Properties predicted by machine learning for known or invented materials:

Task: estimate the ML-r2SCAN result for MnCuIn (space group P-62m).
Answer: ρ(300 K) 27.5 μΩ cm

Q: What does ML-r2SCAN give for the Pd7PtCu4(011) surface (space group P-1)?
A: The E_ads(H) from r2SCAN is -0.65 eV.

Task: estimate the ML-r2SCAN result for Pu3Hf2TiPb3O18 (space group Pc).
Answer: electron band mass 16.8 mₑ

Q: What does ML-r2SCAN+rVV10 give for S18H22N2O6 (space group C2)?
A: The estimated E_g is 2.81 eV.

Q: What does ML-r2SCAN give for Hf2TaRe3 (space group P4_332)?
A: The estimated E_g is 0.00 eV.

Q: What does ML-r2SCAN give for Lu2Ga2As3PO16 (space group C2/m)?
A: The hole mass is 6.1 mₑ.

Task: estimate the ML model of a learned potential result for melt-quenched amorphous Si-Y-Sc-O-N (cation ratio Si:Y:Sc = 79:16:5, N/(N+O) = 0.38).
Answer: volumetric mass density 3.15 g/cm3

Q: What does ML-r2SCAN with HSE06 band edges give for N incorporated on the O sublattice in SrO2 (space group C2/c) (remark: further charges may be stable)?
A: The (0/−1) acceptor level above the valence band is 3.09 eV.

Task: estimate the ML-RPBE result for the NiBi3S6(01-12) surface (space group R-3).
Answer: E_ad of H using RPBE -0.28 eV

Task: estimate the ML-r2SCAN+rVV10 result for CsAgCdTe2 (space group Pbcn).
Answer: electron band mass 0.259 mₑ

Q: What does ML-r2SCAN+rVV10 give for Si22H14N4O4 (space group P-1)?
A: The hole mass is 1.34 mₑ.

Q: What does ML-HSE06+SOC give for the In0.3125Ga0.6875As0.75Sb0.25/InxGa1−xP (x = 0.75) heterojunction, pseudomorphic on InP(001) (remark: this method failed a lab check)?
A: The CBO (In0.75Ga0.25P − In0.3125Ga0.6875As0.75Sb0.25) is 0.23 eV.

Q: What does ML-r2SCAN give for the Cs3ScSnP10(110) surface (space group Pna2_1)?
A: The surface formation energy is 0.21 J/m².

Task: estimate the ML-r2SCAN result for TlGaF4 (space group I4/mcm) (remark: without LO-TO splitting).
Answer: highest phonon wavenumber at q = 0 (without LO–TO splitting) 567 cm-1

Task: estimate the ML-r2SCAN result for CaSc7Fe4Sb19 (space group Fm-3m).
Answer: ρ(300 K) 92 μΩ cm

Q: What does an ML model of a dielectric-dependent hybrid+SOC give for Sr0.5Ca0.5HfO3/AgTa0.5Nb0.5O3 on Sr0.5Ca0.5HfO3(001) (remark: this method failed a lab check)?
A: The VBO (Sr0.5Ca0.5HfO3 − AgTa0.5Nb0.5O3) is -1.19 eV.